ML-r2SCAN with HSE06's shift gives melt-quenched amorphous (SiO₂)₀.₇₆₂(P₂O₅)₀.₁₀₅(TiO₂)₀.₁₃₃ (remark: a learned potential made the glass; this method failed a lab check) a predicted Tauc gap energy ET of 4.8 eV.
ML-r2SCAN with HSE06's shift predicts that amorphous Co44Ta43Mg7Sc6 oxide (remark: a learned potential made the glass; this method failed a lab check) has a predicted Tauc gap energy ET of 4.4 eV.